Rough figures, taken from calculations and perturbed at random.

The valence band offset of GeH with respect to InSe obtained with approximate r²SCAN+rVV10 with HSE06 band edges for 1L-InSe/1L-GeH (remark: this method failed a lab check: barrier for holes) is about 1.8 eV.
At the approximate r²SCAN+rVV10 with HSE06 band edges level, the conduction band offset of Ba2ZrS4 with respect to AlInAs2 for Ba2ZrS4(001) [I4/mmm] grown on AlInAs2(112) [P-4m2] [zincblende (110)] is -0.92 eV.
We report the approximate r²SCAN+rVV10 with HSE06 band edges conduction band offset of LaOBr with respect to SnS2 for LaOBr on SnS2 as about 2.7 eV.
The Φ_Bn obtained with approximate r²SCAN+rVV10 with HSE06 band edges for SnSb2Te4(0001) [R-3m] contacted by TaN(10-11) [P-6m2] (remark: this method failed a lab check: a barrier's change between two metals on one substrate) is -0.4 eV.
For reference, the approximate HSE06 binding energy E_b ((Hf(La)-Zr(La))^2- formed from Hf(La)^- + Zr(La)^-, > 0 is attractive) for Hf on La's site next to Zr on La's site in hexagonal La2O3 (P-3m1) is 0.4 eV.
With the approximate r2SCAN functional, the monovacancy formation energy for migration of the Zn(Cu)–V(Cu) pair in fcc copper (Fm-3m) works out to about 1.3 eV.
Estimated impurity segregation energy (interface minus bulk GaAs) for substitutional Si on the Ga or In site at the In0.5Ga0.5P/GaAs(001) heterointerface (1.56×10¹⁴ cm⁻²) (approximate HSE06): -0.07 eV.
